# Approximate values from a learned model for real and hypothetical materials

Q: What does ML-r2SCAN+rVV10 with HSE06 band edges give for the cubic C(100)/hexagonal InGaO3(11-20) heterojunction?
A: The valence-band offset (C minus InGaO3) is 2.22 eV.